# Values estimated by a neural network for possibly hypothetical materials (not first-principles results)

Formula, Space group, Theory, m*_DOS (electrons) [mₑ]
Cs5Cd4Hg2I8Cl9, R3, ML-r2SCAN+rVV10, 0.42
K3CsNp2O9, P63cm, ML-r²SCAN, 38
Cs3TaS4, Pnma, ML-r2SCAN+rVV10, 2.55
BiYF6, Fm-3m, ML-r²SCAN, 2.32
Cs2MnV2O6Cl2, Cmm2, ML-r2SCAN+U, 12.7
LaMnF6, P21/m, ML-r2SCAN+U, 10.7
NaTi2(AsO4)3, R-3c, ML-r²SCAN, 8.8
Cs2Ba7SbTe3H7, P31c, ML-r2SCAN+rVV10, 1.22
Ca2Mn3Si8AuF24, Pbam, ML-r2SCAN+U, 1.81
RbTl2InCl4, P2/m, ML-r2SCAN+rVV10, 0.61
Al14V7WSe29S, Cm, ML-r2SCAN+rVV10, 4.1
BaPb(CO3)2, P-1, ML-r²SCAN, 2.16
Ba2N2Te, C2/m, ML-r2SCAN+rVV10, 1.98
K13Nb3Tl3Te2O11F17, P212121, ML-r2SCAN+rVV10, 4.2
RbBO2, Pnma, ML-r²SCAN, 0.53
RbDyCdTe3, Cmcm, ML-r2SCAN+rVV10, 1.02
MgMoHOF5, P4bm, ML-r2SCAN+U+rVV10, 13.7
ReOsSe4Br24, P1, ML-r2SCAN+rVV10, 7.1
V2O3(SeO4)2, C2/c, ML-r2SCAN+rVV10, 6.7
Ge4H3S2ClO8, P21, ML-r2SCAN+rVV10, 3.1
Nb15MoO40F, C2, ML-r²SCAN, 1.58
PN4H8Br, P4/nbm, ML-r2SCAN+rVV10, 0.48
La2ZnSnO6, P-1, ML-r2SCAN+U, 0.44
CsKNa2Se2, P21/c, ML-r2SCAN+rVV10, 0.28
Al2BiSb, I-42d, ML-r2SCAN+rVV10, 0.083
NaCaSbCl6, P-31c, ML-r2SCAN+rVV10, 2.9
Ta2TlSn2BiO11, P3m1, ML-r²SCAN, 1.10
BaTeSe3, Pnma, ML-r2SCAN+rVV10, 1.65
K2Co2RhS4, Fmmm, ML-r²SCAN, 3.4
SrAl4Te7, Pmn21, ML-r2SCAN+rVV10, 0.82
RbAsClF3, I-42m, ML-r²SCAN, 4.3
Cs4LiK3F8, R-3m, ML-r²SCAN, 0.52